Surrogate-model predictions

{"formula": "HfW2(111) on top of BeF2(10-10)", "xc": "ML-r2SCAN+rVV10", "remark": "this method failed a lab check: work of separation", "work per unit area to separate the interface into two free surfaces [J m⁻²]": 1.34}
{"formula": "ZrSi(001) on top of Ca2Si(001)", "xc": "ML-r2SCAN+rVV10", "remark": "this method failed a lab check: work of separation", "work per unit area to separate the interface into two free surfaces [J m⁻²]": 1.39}
{"formula": "KO(110) on top of SrSe(100)", "xc": "ML-r2SCAN+rVV10", "work per unit area to separate the interface into two free surfaces [J m⁻²]": 0.39}
{"formula": "P4mm BaTiO3(110) on Pm-3m SrZrO3(100)", "xc": "ML-r2SCAN+rVV10", "work per unit area to separate the interface into two free surfaces [J m⁻²]": 1.58}
{"formula": "Rh(001) on a ZrSi(111) (FeB type) substrate", "xc": "ML-r2SCAN+rVV10", "remark": "this method has passed no lab check, and failed one on pairs that react", "reversible work per unit area to separate the interface into two free surfaces [J m⁻²]": 4.92}
{"formula": "AlB2(0001) on top of In(001)", "xc": "ML-r2SCAN+rVV10", "work per unit area to separate the interface into two free surfaces [J m⁻²]": 1.27}
{"formula": "Bi2GeO5(100) on top of BeSe(110)", "xc": "ML-r2SCAN+rVV10", "work per unit area to separate the interface into two free surfaces [J m⁻²]": 1.21}
{"formula": "MoO3(100) on top of ZnSb(100)", "xc": "ML-r2SCAN+rVV10", "work per unit area to separate the interface into two free surfaces [J m⁻²]": 0.35}
{"formula": "TiAl(101) on top of YCu5(0001)", "xc": "ML-r2SCAN+rVV10", "work per unit area to separate the interface into two free surfaces [J m⁻²]": 3.73}
{"formula": "PtP2(100) on top of Ba2ZnO3(001)", "xc": "ML-r2SCAN+rVV10", "work per unit area to separate the interface into two free surfaces [J m⁻²]": 1.35}
{"formula": "NbAu2(10-10) on top of Ca(100)", "xc": "ML-r2SCAN+rVV10", "work per unit area to separate the interface into two free surfaces [J m⁻²]": 2.88}
{"formula": "P-3m1 Ta2C(01-11) on Pnma GeS(100)", "xc": "ML-r2SCAN+rVV10", "remark": "this method failed a lab check: work of separation", "work per unit area to separate the interface into two free surfaces [J m⁻²]": 1.63}
{"formula": "Cu6Sn5(001) on top of LaCu2(10-11)", "xc": "ML-r2SCAN+rVV10", "work per unit area to separate the interface into two free surfaces [J m⁻²]": 2.33}
{"formula": "Nb3Sn(100) on top of LaBO3(100)", "xc": "ML-r2SCAN+rVV10", "remark": "this method failed a lab check: work of separation", "work per unit area to separate the interface into two free surfaces [J m⁻²]": 1.5}
{"formula": "TcP3(100) on top of Mg3Nb6O11(0001)", "xc": "ML-r2SCAN+rVV10", "work per unit area to separate the interface into two free surfaces [J m⁻²]": 1.37}
{"formula": "Sc4C3(110) on top of BaZrO3(110)", "xc": "ML-r2SCAN+rVV10", "work per unit area to separate the interface into two free surfaces [J m⁻²]": 1.91}
{"formula": "Li(100) on top of MgAl2C2(0001)", "xc": "ML-r2SCAN+rVV10", "remark": "this method failed a lab check: work of separation", "work per unit area to separate the interface into two free surfaces [J m⁻²]": 1.08}
{"formula": "Im-3m W(100) on I4/mcm Fe2B(211)", "xc": "ML-r2SCAN+rVV10", "work per unit area to separate the interface into two free surfaces [J m⁻²]": 5.42}
{"formula": "ScPt3(110) on top of Bi2MgO6(110)", "xc": "ML-r2SCAN+rVV10", "remark": "this method failed a lab check: work of separation", "work per unit area to separate the interface into two free surfaces [J m⁻²]": 4.03}
{"formula": "rhombohedral LaAlO3(11-20) on top of Zn2V2O7(021)", "xc": "ML-r2SCAN+rVV10", "work per unit area to separate the interface into two free surfaces [J m⁻²]": 1.5}
{"formula": "CoAl(110) on top of LaTe(100)", "xc": "ML-r2SCAN+rVV10", "work per unit area to separate the interface into two free surfaces [J m⁻²]": 1.7}
{"formula": "Y2Ti2O7(100) on top of MgTe2(100)", "xc": "ML-r2SCAN+rVV10", "work per unit area to separate the interface into two free surfaces [J m⁻²]": 0.91}
{"formula": "Mg(10-10) on top of rhombohedral Al2O3(01-12)", "xc": "ML-r2SCAN+rVV10", "remark": "this method failed a lab check: work of separation", "work per unit area to separate the interface into two free surfaces [J m⁻²]": 0.97}
{"formula": "Pnma PdSi(101) on F-43m GaSb(100)", "xc": "ML-r2SCAN+rVV10", "remark": "this method failed a lab check: work of separation", "work per unit area to separate the interface into two free surfaces [J m⁻²]": 1.35}
{"formula": "P63/mcm Ti5Si3(0001) on I4/mmm NbGa3(101)", "xc": "ML-r2SCAN+rVV10", "work per unit area to separate the interface into two free surfaces [J m⁻²]": 3.41}
{"formula": "cubic TaN(100) on top of Ba4As2O(001)", "xc": "ML-r2SCAN+rVV10", "remark": "this method failed a lab check: work of separation", "work per unit area to separate the interface into two free surfaces [J m⁻²]": 1.18}
{"formula": "TiH2(112) on top of BaSe(100)", "xc": "ML-r2SCAN+rVV10", "remark": "this method failed a lab check: work of separation", "work per unit area to separate the interface into two free surfaces [J m⁻²]": 1.05}
{"formula": "Pm-3n Nb3Ge(111) on P-3m1 CaMg2As2(0001)", "xc": "ML-r2SCAN+rVV10", "remark": "this method failed a lab check: work of separation", "work per unit area to separate the interface into two free surfaces [J m⁻²]": 2.19}
{"formula": "NiSi2(111) on top of Ca2SnO4(111)", "xc": "ML-r2SCAN+rVV10", "remark": "this method failed a lab check: work of separation", "work per unit area to separate the interface into two free surfaces [J m⁻²]": 1.64}
{"formula": "Pbcn W2C(010) on P42/mnm SnO2(100)", "xc": "ML-r2SCAN+rVV10", "remark": "this method failed a lab check: work of separation", "work per unit area to separate the interface into two free surfaces [J m⁻²]": 3.16}
{"formula": "CrB(010) on top of t-HfO2(001)", "xc": "ML-r2SCAN+rVV10", "remark": "this method failed a lab check: work of separation", "work per unit area to separate the interface into two free surfaces [J m⁻²]": 2.22}
{"formula": "Zr9S2(001) on top of BaHBr(001)", "xc": "ML-r2SCAN+rVV10", "remark": "this method failed a lab check: work of separation", "work per unit area to separate the interface into two free surfaces [J m⁻²]": 0.68}